Estimates for ideal, clean interfaces

P4/nmm LaCuOS (001) with a Fm3̄m HoS (100) overlayer | ML-predicted r²SCAN+rVV10 (remark: this method failed a lab check: work of separation) | separation work 1.9 J/m^2
I4/mcm TiSb₂ (101) with a C2/m NbAs₂ (101̄) overlayer | ML-predicted r²SCAN+rVV10 | separation work 1.7 J/m^2
Pm3̄m ScF₃ (110) with a Pnnm PtO₂ (100) overlayer | ML-predicted r²SCAN+rVV10 | separation work 1.78 J/m^2
C2/c ZrMo₂O₈ (201̄) with a Fm3̄m Cu (111) overlayer | ML-predicted r²SCAN+rVV10 (remark: this method failed a lab check: work of separation) | separation work 1 J/m^2
Immm K₂PtS₂ (001) with a R32 Ni₃S₂ (101̄1) overlayer | ML-predicted r²SCAN+rVV10 (remark: this method failed a lab check: work of separation) | separation work 0.41 J/m^2
Ti(0001) on Al-ended Ta2AlC(0001) (211 MAX structure) | ML-predicted r²SCAN+rVV10 (remark: this method has passed no lab check, and failed one on pairs that react) | ideal work of separation (W_sep) 3.91 J/m^2
P63/mmc BaAgP(0001) on F-43m AlSb(111)A | ML-predicted r²SCAN+rVV10 | separation work 0.75 J/m^2
Im3̄m V (110) with a Pnma Pt₃Ge₂ (101) overlayer | ML-predicted r²SCAN+rVV10 | separation work 4.3 J/m^2
R3m NiS (112̄0) with a Fm3̄m ZrN (100) overlayer | ML-predicted r²SCAN+rVV10 | separation work 2.16 J/m^2
Pm3̄m ZrRh₃ (100) with an Im3̄m W (110) overlayer | ML-predicted r²SCAN+rVV10 | separation work 5.58 J/m^2
I4/mmm HfH₂ (101) with an I4₁/amd Sn (110) overlayer | ML-predicted r²SCAN+rVV10 | separation work 1.6 J/m^2
R3̄m RbSmSe₂ (101̄4) with a Pm3̄m Sr₃SnO (110) overlayer | ML-predicted r²SCAN+rVV10 (remark: this method failed a lab check: work of separation) | separation work 0.7 J/m^2